Estimates from a network trained on simulations (not calculations)

## In8SbAs7O32 (Cmmm), Al on In's site
ML-r2SCAN with HSE06 band edges results
remark: further charges may be stable
transition level above valence band (0/-1): 3.40 eV

## Bi₂Se₃ (0001) covered by ScPd₃ (110)
ML-r2SCAN+rVV10 with HSE06 band edges results
remark: this method failed a lab check
electron barrier: -0.62 eV

## MgS (magnesium sulfide) (Fm3̄m), point defect N_S
an ML model of the study of a defect (r2SCAN, against HSE06's band edges) results
remark: further charges may be stable
defect's formation energy in mid-gap, under the growth that favours it: 1.19 eV

## SbTi (Cmmm), (100) surface
ML-DFT-r2SCAN results
work function: 4.49 eV

## AlTeAt (Pnma), point defect Atᵢ
ML-DD-RSH-CAM results
remark: further charges may be stable
transition level above valence band (0/-1): 1.45 eV

## P (phosphorus) (I4₁/amd), dilute solid solution of hydrogen
ML-DFT-r2SCAN results
heat of solution from its element: 0.42 eV

## apatite-type Ba₅(AsO₄)₃F
ML-DFT-r2SCAN results
hole mass: 13.4 m_e

## Cs₃YF₆ (I4/mmm)
ML-r2SCAN0 results
electronic permittivity: 2.00

## Ca₃Fe₂WO₉ (P6₃mc)
ML-r2SCAN+U and HSE06 results
electronic permittivity: 4.45

## P21/c SrNb2O6(010) on C2/m Zn2V2O7(021)
ML-r2SCAN+rVV10 with HSE06 band edges results
valence offset (film less substrate): -0.02 eV

## KGe₃As₃ (Pbam), point defect Ge_As
ML-r2SCAN with HSE06 band edges results
remark: further charges may be stable
transition level above valence band (+1/0): 0.11 eV

## SmScO3 (Ibca), O migration by the vacancy mechanism, charge: -2, path: the easiest
ML-r2SCAN on a learned potential's paths results
migration barrier: 0.74 eV

## InGaAs₂ (110) with a V₃Rh overlayer
ML-r2SCAN with HSE06 band edges results
remark: this method failed a lab check
electron barrier: -0.08 eV

## CuInHfSe₂S (P1̄)
ML-r2SCAN and HSE06 results
static dielectric constant: 36.2

## La₂AuZnSi₂ (P6̄m2)
ML-DFT-r2SCAN results
plasma frequency: 2.68 eV

## RhPt2Sn4 (R-3m)
ML-DFT-r2SCAN results
bulk modulus: 126 GPa

## Hf₇V₅N₁₈ (P3)
ML-DFT-r2SCAN results
predicted band gap: 0.00 eV

## a-Si₀.₇Al₀.₃O₁.₈₅/4H-SiC stack
ML-r2SCAN with hybrid band edges results
remark: a learned potential made the glass; this method failed a lab check
electron barrier: 2.37 eV

## Cr3Ta on amorphous HfO2
ML-DFT-r2SCAN results
remark: a learned potential made the glass; this method failed a lab check
effective work function: 3.86 eV

## NdInTl (P6₃/mmc)
ML-DFT-r2SCAN results
plasma frequency: 3.19 eV

## W₄PoO₁₅ (C2)
ML-DFT-HSE06 results
predicted band gap: 2.57 eV

## lacunar spinel GaNb₄S₈
ML-DFT-r2SCAN results
predicted band gap: 0.00 eV

## amorphous Ta35Al39B17Nb9
ML-DFT-r2SCAN results
remark: a learned potential made the glass
formation energy: -0.17 eV/atom

## HgZnSe₂ (Pmn2₁)
ML-r2SCAN and r2SCAN+rVV10 results
static dielectric constant: 15.4